Machine-learning estimates for known or invented materials (not first-principles results):

ML-DFT-r2SCAN run on La3Au2O4 in C2/m finished: unscreened plasma frequency = 2.69 eV
ML-DFT-r2SCAN run on amorphous (HfO2)0.882(Ta2O5)0.075(ZrO2)0.043 (remark: a learned potential made the glass) finished: dielectric constant κ (static) = 19.6